YGe on c-BN(110) by ML-r2SCAN meta-GGA => interface energy 2.7 J/m²
LaPd3/GaAs(001) interface by ML-r2SCAN meta-GGA => interface energy 0.0 J/m²
Mo2B on AlAs(001) by ML-r2SCAN meta-GGA => interface energy 1.8 J/m²
ZrB2 on 4H-SiC(000-1) by ML-r2SCAN meta-GGA => interface energy 1.4 J/m²
Hf5Sn3/c-BN(001) interface by ML-r2SCAN meta-GGA => interface energy 2.8 J/m²
Ti2Ga3/4H-SiC(000-1) interface by ML-r2SCAN meta-GGA => interface energy 1.6 J/m²
TaN/InGaP2(110) interface by ML-r2SCAN meta-GGA => interface energy -0.3 J/m²
VPt/Ge(111) interface by ML-r2SCAN meta-GGA => interface energy 0.6 J/m²
NbB/Ga2AsP(001) interface by ML-r2SCAN meta-GGA => interface energy 1.4 J/m²
ScCo/Si(110) interface, with Pt segregation by ML-r2SCAN meta-GGA => interface energy -0.6 J/m²
ErPt3/AlGaAs2(001) interface by ML-r2SCAN meta-GGA => interface energy 0.4 J/m²
ZrSi on AlN(10-10) by ML-r2SCAN meta-GGA => interface energy 2.3 J/m²